Neural-network predictions for possibly hypothetical materials (not calculations):

We ran ML-r²SCAN on the (100) surface plane of MoMg3N4 (P4/mmm, tetragonal) and found that its meta-GGA (r2SCAN) adsorption energy for *F is -0.66 eV.

We ran an ML model of the study of adsorption in HSE06+D4 (starting from r2SCAN's structures) on the (130) surface of B4CoC2 (Cmcm) and found that its energy change on sulfur adsorption using the HSE06 hybrid functional with Grimme's D4 dispersion is -1.69 eV.

We ran an ML model of the study of adsorption in HSE06 (starting from r2SCAN+rVV10's structures) on the (001) surface plane of ordered Mg0.5Zn0.5Te (P-4m2, tetragonal) and found that its CO adsorption energy (HSE06) is -0.20 eV.

When the (01-15) surface of WFeNi6 (R-3m) is calculated with ML-RPBE, the E_ads of CO (RPBE) is -1.56 eV.

We ran an ML model of the study of adsorption in HSE06+D4 (starting from r2SCAN's structures) on the (12-34) surface plane of Cu3Ga14NbTi18 (P-3m1, trigonal) and found that its energy change on hydrogen adsorption using the HSE06 hybrid functional with Grimme's D4 dispersion is -1.41 eV.

We ran ML-r²SCAN on the (010) surface of ZrTiVC3 (Immm) and found that its meta-GGA (r2SCAN) adsorption energy for *Cl is -1.33 eV.

We ran an ML model of the study of adsorption in HSE06+D4 (starting from r2SCAN+rVV10's structures) on the (11-1) surface plane of C2H6Te2 (C2/c, monoclinic) and found that its energy change on hydrogen adsorption using the HSE06 hybrid functional with Grimme's D4 dispersion is 0.65 eV.

When the (001) surface of Sr2RhN2 (I4/mmm) is calculated with ML-RPBE, the E_ads of CH3 (RPBE) is 0.69 eV.

We ran ML-RPBE on the (101) surface plane of GeSc3N2 (I4/mmm, tetragonal) and found that its E_ads of CO (RPBE) is -1.29 eV.

When the (001) surface plane of Mg7In33 (P1, triclinic) is calculated with an ML model of the study of adsorption in HSE06+D4 (starting from r2SCAN's structures), the energy change on sulfur adsorption using the HSE06 hybrid functional with Grimme's D4 dispersion is -0.94 eV.

We ran ML-r²SCAN on the (111) surface of HfMnAl4 (Cmmm) and found that its meta-GGA (r2SCAN) adsorption energy for *H is -0.59 eV.

When the (10-10) surface plane of Nb3B2 (P-3m1, trigonal) is calculated with ML-r²SCAN, the meta-GGA (r2SCAN) adsorption energy for *S is -3.66 eV.

We ran ML-RPBE on the (11-1) surface plane of In3Te4S (Cm, monoclinic) and found that its E_ads of OH (RPBE) is 0.41 eV.

When the (10-14) surface plane of Co2Ba3O6 (R-3c, rhombohedral) is calculated with an ML model of the study of adsorption in HSE06 (starting from r2SCAN's structures), the energy of hydrogen adsorption with the Heyd–Scuseria–Ernzerhof (HSE06) functional is -1.68 eV.

When the (100) surface plane of Gd7S8 (Fm-3m, cubic) is calculated with ML-RPBE, the DFT (RPBE) adsorption energy for H* is 0.08 eV.

We ran an ML model of the study of adsorption in HSE06 (starting from r2SCAN's structures) on the (100) surface plane of TcAs (P213, cubic) and found that its energy of oxygen adsorption with the Heyd–Scuseria–Ernzerhof (HSE06) functional is 0.32 eV.

When the (001) surface plane of TaZr2C3 (Immm, orthorhombic) is calculated with ML-RPBE, the DFT (RPBE) adsorption energy for S* is -0.96 eV.

We ran an ML model of the study of adsorption in HSE06+D4 (starting from r2SCAN+rVV10's structures) on the (010) surface plane of SnCdCu2Te3Se (Cm, monoclinic) and found that its energy change on oxygen adsorption using the HSE06 hybrid functional with Grimme's D4 dispersion is 1.73 eV.

We ran an ML model of the study of adsorption in HSE06+D4 (starting from r2SCAN+rVV10's structures) on the (110) surface plane of CrCuBaS3 (Cmcm, orthorhombic) and found that its energy change on hydrogen adsorption using the HSE06 hybrid functional with Grimme's D4 dispersion is 0.16 eV.

We ran ML-r²SCAN on the (001) surface plane of Th2B (I4/mcm, tetragonal) and found that its meta-GGA (r2SCAN) adsorption energy for *H is -0.84 eV.

When the (10-1) surface plane of Cr3VB8 (Pm, monoclinic) is calculated with an ML model of the study of adsorption in HSE06 (starting from r2SCAN's structures), the OH adsorption energy (HSE06) is -0.93 eV.

We ran ML-RPBE on the (010) surface plane of AuRbTe3 (C2/c, monoclinic) and found that its E_ads of CO (RPBE) is 0.00 eV.

We ran ML-RPBE on the (011) surface plane of SnCrKS4 (P1, triclinic) and found that its DFT (RPBE) adsorption energy for N* is 1.67 eV.

We ran ML-RPBE on the (001) surface plane of In3Co3Ta2 (Immm, orthorhombic) and found that its E_ads of OH (RPBE) is 0.18 eV.

We ran ML-r²SCAN on the (010) surface of NiGeSi (Cmcm) and found that its meta-GGA (r2SCAN) adsorption energy for *O is 0.21 eV.

We ran an ML model of the study of adsorption in HSE06 (starting from r2SCAN's structures) on the (001) surface plane of BiAg2Mg (P4/mmm, tetragonal) and found that its CH3 adsorption energy (HSE06) is 1.14 eV.

We ran an ML model of the study of adsorption in HSE06 (starting from r2SCAN's structures) on the (001) surface plane of Al27Pt9Hf4 (C2/m, monoclinic) and found that its energy of carbon adsorption with the Heyd–Scuseria–Ernzerhof (HSE06) functional is 2.77 eV.

When the (110) surface plane of BeNi2Mn2 (I4/mmm, tetragonal) is calculated with ML-RPBE, the DFT (RPBE) adsorption energy for H* is -0.50 eV.

When the (010) surface of La6PtMg5 (Cmmm) is calculated with an ML model of the study of adsorption in HSE06 (starting from r2SCAN+rVV10's structures), the energy of hydrogen adsorption with the Heyd–Scuseria–Ernzerhof (HSE06) functional is -0.83 eV.

When the (10-10) surface of NaZnSnSb (P61) is calculated with ML-RPBE, the DFT (RPBE) adsorption energy for S* is -0.66 eV.

We ran an ML model of the study of adsorption in HSE06 (starting from r2SCAN's structures) on the (110) surface plane of Sc2YSrSi2S2 (Pmmn, orthorhombic) and found that its CO adsorption energy (HSE06) is -1.31 eV.

When the (001) surface plane of HgBeBa2O4 (P21/c, monoclinic) is calculated with ML-RPBE, the DFT (RPBE) adsorption energy for Cl* is -0.04 eV.